Estimated by a model fitted to DFT

Calculations on a Pm-3m BaNbO3(100)/I4/m Ti4O5(001) stack with ML-estimated r2SCAN+rVV10 yield a W_sep of 2 J/m^2. With ML-estimated r2SCAN+rVV10, we obtain for Pt(001) bonded to MgSiN2(100) (remark: this method failed its lab check) a W_sep of 2.51 J/m^2. Calculations on a Pm-3m Ni3Si(100)/Pm-3m KMgF3(100) stack with ML-estimated r2SCAN+rVV10 (remark: this method failed a lab check: work of separation) yield a W_sep of 0.78 J/m^2. With ML-estimated r2SCAN+rVV10, we obtain for a P6/mmm YbSi2(11-20)/P63/mmc InSe(0001) stack (remark: this method failed a lab check: work of separation) a W_sep of 0.6 J/m^2. With ML-estimated r2SCAN+rVV10, we obtain for an I41/a ZrGeO4(112)/Fm-3m Li2Te(110) stack a W_sep of 0.97 J/m^2. Calculations on an I4/mmm Ba2ZnN2(110)/P2/c ScNbO4(110) stack with ML-estimated r2SCAN+rVV10 yield a W_sep of 1.48 J/m^2. With ML-estimated r2SCAN+rVV10, we obtain for an I4/mmm NbPd3(101)/Fm-3m Co(110) stack a W_sep of 5.13 J/m^2. Calculations on a Pbcn V2C(110)/I-42d SiO2(001) stack with ML-estimated r2SCAN+rVV10 (remark: this method failed a lab check: work of separation) yield a W_sep of 3.28 J/m^2. Calculations on a P63/mmc Mg(0001)/Ccce AuSn4(010) stack with ML-estimated r2SCAN+rVV10 yield a W_sep of 1.14 J/m^2. Calculations on P-3m1 Ta2C(01-11) on Immm CsO(010) with ML-estimated r2SCAN+rVV10 (remark: this method failed a lab check: work of separation) yield a W_sep of 1.95 J/m^2. Calculations on a R-3m Ti5Al2C3(0001)/Fm-3m SnTe(111) stack with ML-estimated r2SCAN+rVV10 (remark: this method failed a lab check: work of separation) yield a W_sep of 2.93 J/m^2. Calculations on a R-3m Cs2O(0001)/F-43m GaSb(110) stack with ML-estimated r2SCAN+rVV10 yield a W_sep of 0.28 J/m^2. With ML-estimated r2SCAN+rVV10, we obtain for a P-62m Pt2Ge(10-11)/R-3m PdCoO2(01-12) stack a W_sep of 1.87 J/m^2. With ML-estimated r2SCAN+rVV10, we obtain for C2/c Cu6Sn5(100) on Pnma Ni2Si(001) a W_sep of 2.73 J/m^2. Calculations on Pb(111) bonded to S-ended Ti2SC(0001) with ML-estimated r2SCAN+rVV10 (remark: this method has passed no lab check, and failed one on pairs that react) yield a W_sep of 0.93 J/m^2. With ML-estimated r2SCAN+rVV10, we obtain for Sn(100) bonded to MoSi2(101) (remark: this method has passed no lab check, and failed one on pairs that react) a W_sep of 1.67 J/m^2. Calculations on Fm-3m LiH(100) on P-1 Nb2Se9(001) with ML-estimated r2SCAN+rVV10 yield a W_sep of 0.3 J/m^2. With ML-estimated r2SCAN+rVV10, we obtain for a P63mc MoN(11-20)/Pm-3m ThRh3(111) stack a W_sep of 4.06 J/m^2. With ML-estimated r2SCAN+rVV10, we obtain for a Pnma NdBO3(100)/Pmc21 AlGaN2(100) [wurtzite (11-20)] stack a W_sep of 1.82 J/m^2. With ML-estimated r2SCAN+rVV10, we obtain for an I4/m Nb5Se4(110)/Fm-3m GeTe(111) stack (remark: this method failed a lab check: work of separation) a W_sep of 0.81 J/m^2. Calculations on a Fm-3m VN(100)/I41/amd MoB(001) stack with ML-estimated r2SCAN+rVV10 yield a W_sep of 2.77 J/m^2. With ML-estimated r2SCAN+rVV10, we obtain for Pt(111) bonded to S-ended Ti2SC(0001) (remark: this method has passed no lab check, and failed one on pairs that react) a W_sep of 1.88 J/m^2. With ML-estimated r2SCAN+rVV10, we obtain for a Fm-3m Al(110)/Pm-3m PaIr3(100) stack a W_sep of 5.38 J/m^2. Calculations on Pa-3 CuS2(100) on I4/mmm SnF4(001) with ML-estimated r2SCAN+rVV10 (remark: this method failed a lab check: work of separation) yield a W_sep of 0.36 J/m^2. Calculations on P4/nmm BiOBr(001) on P4/nmm LaCuOSe(102) with ML-estimated r2SCAN+rVV10 yield a W_sep of 0.54 J/m^2. With ML-estimated r2SCAN+rVV10, we obtain for a Pnma TiB(001)/Cmcm SnSe(010) stack (remark: this method failed a lab check: work of separation) a W_sep of 2.31 J/m^2. With ML-estimated r2SCAN+rVV10, we obtain for a P6/mmm TaB2(10-12)/Pm-3m MgAu(110) stack a W_sep of 2.48 J/m^2. Calculations on P63/mmc Ti3Al(0001) on Fm-3m Rb2Se(111) with ML-estimated r2SCAN+rVV10 (remark: this method failed a lab check: work of separation) yield a W_sep of 0.46 J/m^2. Calculations on a Fd-3m ZnAl2O4(100)/Pnnm InS(100) stack with ML-estimated r2SCAN+rVV10 yield a W_sep of 0.94 J/m^2. With ML-estimated r2SCAN+rVV10, we obtain for Fm-3m Cu(100) on P63/mcm Ti5Si3(0001) a W_sep of 3.25 J/m^2. Calculations on a Fm-3m PrH2(110)/Pm-3m CsCl(100) stack with ML-estimated r2SCAN+rVV10 (remark: this method failed a lab check: work of separation) yield a W_sep of 0.41 J/m^2. Calculations on a Pbam Bi2Al4O9(100)/P-4m2 AlInAs2(112) [zincblende (110)] stack with ML-estimated r2SCAN+rVV10 yield a W_sep of 0.72 J/m^2.